Estimated by a model fitted to DFT

crystal  space group  system  method  remark  result
GaN  -  hydrogen-gallium pair (Hᵢ–Gaᵢ)  ML-predicted HSE06 hybrid DFT  -  binding energy (positive if they attract) (between neutral defects) 2.5 eV
AlN  -  titanium hopping between interstitial positions, q=+1  estimated r2SCAN meta-GGA  -  migration barrier 2.15 eV
BN  F-43m  interstitial C next to interstitial Fe  estimated HSE06 hybrid DFT  -  binding energy (positive if they attract) (Fermi level at mid-gap) 1.94 eV
HfO₂  Pca2₁  defect pair of a vanadium interstitial defect and a beryllium-for-hafnium substitution  estimated HSE06 hybrid DFT  -  binding energy (positive if they attract) (Fermi level at the conduction band's bottom) -0.17 eV
hafnon (HfSiO₄)  -  sodium-aluminum pair (Naᵢ–Al(Hf))  surrogate HSE06 hybrid DFT  shallow levels aren't counted  transition level above valence band (+1/0) 0.38 eV
beta-Ga2O3  C2/m  Be on Ga's site next to W on Ga's site  estimated HSE06 hybrid DFT  -  binding energy (positive if they attract) (Be_Ga(-1) + W_Ga(+2) → Be_Ga–W_Ga(+1)) 0.96 eV
HfZrO₄  Pc  titanium-lanthanum pair (TiZr–LaHf), ordered alloy  ML-estimated HSE06 hybrid DFT  -  binding energy (positive if they attract) (between neutral defects) 0.34 eV
θ-Al₂O₃  C2/m  iron-silicon pair (Feᵢ–Si(Al))  ML-predicted HSE06 hybrid DFT  -  binding energy (positive if they attract) (Fermi level at the conduction band's bottom) 0.87 eV
Si  -  copper-silver pair (Cuᵢ–Ag(Si))  ML-predicted HSE06 hybrid DFT  -  binding energy (positive if they attract) (Ag_Si(-1) + Cu_i(0) → Ag_Si–Cu_i(-1)) 1.27 eV
zinc-blende SiGe  F-43m  Au on Si's site next to Br on Si's site, an ordered alloy  ML-HSE06 hybrid DFT  shallow levels aren't counted  transition level above valence band (+1/0) 0.54 eV
cubic Sc₂O₃  -  vacancy-copper pair (VO–CuSc)  ML-HSE06 hybrid DFT  shallow levels aren't counted  transition level above valence band (+2/+1) 1.06 eV
GaP  -  tantalum hopping between interstitial positions, q=0  ML-r2SCAN meta-GGA  -  migration barrier 1.7 eV